Importantly, the ML-estimated highest optical phonon frequency of AgBaC2 (P4/mmm) is 1668 cm-1. Importantly, the ML-estimated E_g of Rb4CuBi2Cl12 is 1.99 electron volts. Importantly, the ML-estimated optical dielectric constant of Pb1.83Mg0.15Nb1.85O6.39 is 5.9. Importantly, the ML-estimated ionization energy of Li2CeNdP3 is 4.08 eV.